Surrogate-model predictions

With ML-estimated r2SCAN+rVV10, we obtain for Pmn2₁ Cu₂CdGeS₄(010) covered by Fm3̄m TiN(100) (remark: this method failed a lab check: work of separation) an interface separation energy of 0.8 J m⁻². Calculations on Fm-3m DyH2(110) on C2/m Nb2Se(001) with ML-estimated r2SCAN+rVV10 yield an interface separation energy of 1.4 J m⁻². With ML-estimated r2SCAN+rVV10, we obtain for P4/mmm K₂PtCl₄(100) covered by P6₃/mmc MnSb(101̄1) (remark: this method failed a lab check: work of separation) an interface separation energy of 0.4 J m⁻². With ML-estimated r2SCAN+rVV10, we obtain for Pm3̄m YZn(100) covered by Pm3̄m Ni₃Ge(111) an interface separation energy of 3.4 J m⁻². With ML-estimated r2SCAN+rVV10, we obtain for Fm3̄m Ir(111) covered by Pm3̄m HoMg(100) an interface separation energy of 4.4 J m⁻². Calculations on Cmcm Ta₃N₅(001) covered by Fd3̄m ZnAl₂O₄(111) with ML-estimated r2SCAN+rVV10 yield an interface separation energy of 2.8 J m⁻². Calculations on Pa3̄ ZnSe₂(100) covered by Fm3̄m NdS(100) with ML-estimated r2SCAN+rVV10 (remark: this method failed a lab check: work of separation) yield an interface separation energy of 1.3 J m⁻². Calculations on Cmcm Pd₃Te₂(110) covered by I4/m Ti₄O₅(100) with ML-estimated r2SCAN+rVV10 yield an interface separation energy of 2.5 J m⁻². Calculations on Pm3̄m PrCd(100) covered by I4/mmm SrGa₄(112) with ML-estimated r2SCAN+rVV10 yield an interface separation energy of 2 J m⁻². Calculations on R-3m PtTe(0001) on Pm-3m ScPd3(110) with ML-estimated r2SCAN+rVV10 yield an interface separation energy of 1.9 J m⁻². Calculations on Pnma Sr₃GeO(100) covered by Pm3̄m RbAu(110) with ML-estimated r2SCAN+rVV10 yield an interface separation energy of 0.7 J m⁻². With ML-estimated r2SCAN+rVV10, we obtain for Pd(111) on ZrSi(111) (FeB structure) (remark: this method has passed no lab check, and failed one on pairs that react) a work of interfacial separation per unit area of 4.1 J m⁻². Calculations on P4/mmm MnPd(001) on I4/mcm Ni2B(101) with ML-estimated r2SCAN+rVV10 yield an interface separation energy of 3.9 J m⁻². Calculations on P6̄2m NaO(101̄0) covered by Pm3̄m CsAu(100) with ML-estimated r2SCAN+rVV10 yield an interface separation energy of 0.8 J m⁻². With ML-estimated r2SCAN+rVV10, we obtain for Pnma PtSi(100) covered by Pm3̄m Ti₃InN(100) an interface separation energy of 3.4 J m⁻². Calculations on Fm3̄m PbS(110) covered by Fm3̄m NaBr(100) with ML-estimated r2SCAN+rVV10 yield an interface separation energy of 0.4 J m⁻².